According to ML-hybrid DFT (HSE06), the (0001) surface of Cs3F9MgPb2 (P-3m1, trigonal) (from the bulk band edges) has an IP of 5.46 eV.